A fitted model's guesses for real and hypothetical materials (not simulated directly):

We ran ML-DFT (r2SCAN) on MoFe₃Nb₄S₁₂ (#95) and found that its compressional wave velocity is 5.08 km s⁻¹.
When ZnNiMg (#74) is calculated with ML-DFT (r2SCAN), the reflectivity for light of wavelength 650 nm is 58.8 %.
When YBiO₃ (#160) is calculated with ML-DFT (r2SCAN), the largest piezoelectric shear constant d is 52 pC/N.
We ran ML-DFT (r2SCAN) on Ir₅Ta₄Hf (#123) and found that its second-order elastic constant C44 is 120.6 GPa.
When AuPt₂Y₃ (#11) is calculated with ML-DFT (r2SCAN), the ratio of bulk to shear moduli (K/G) is 3.26.
When a film of Zr(0001) [P6₃/mmc] on GeSb₂Te₄(0001) [R-3m] is calculated with ML-r2SCAN+rVV10 with HSE06 band edges (remark: this method failed a lab check), the ΦBp is 0.30 eV.
We ran ML-r2SCAN+SOC on Rb2LiNbS4 (P-1) and found that its spin splitting of the valence band is 0.00 meV.
When PuCsF₈ (#129) is calculated with ML-DFT (r2SCAN), the cohesive energy Ec is 4.04 eV atom⁻¹.
We ran ML-DFT (r2SCAN) on GaMn₅ (#65) and found that its second-order elastic constant C11 is 129 GPa.
When SrAlAs (I-4m2) is calculated with ML-r2SCAN+rVV10, the unscreened Drude plasma energy is 1.33 eV.
We ran ML-DFT (r2SCAN) on Pd₂Ir₂₁Re₇InLa₂₉ (#139) and found that its position of the reflectivity dip is 495 nm.
When an ordered Hf₀.₁₂₅Ti₀.₈₇₅O₂(011) slab (#1) is calculated with ML-DFT (r2SCAN), the predicted E_gap at the surface is 2.83 eV.
When Ca2SnCu2 (C2/c) is calculated with ML-DFT (r2SCAN), the interband imaginary permittivity ε″ at 1.25 eV is 31.8.
When GaZnNiF₇ (#14) is calculated with ML-r2SCAN+SOC, the spin-splitting coefficient α for conduction electrons is 0.0000 eV Å.
We ran ML-DFT (r2SCAN) on Li₂Se (#62) and found that its birefringence is 0.039.
We ran ML-DFT (r2SCAN) on Ir₂SrSc (#123) and found that its resistivity–mean free path product (ρλ) is 11.5 ×10⁻¹⁶ Ω m².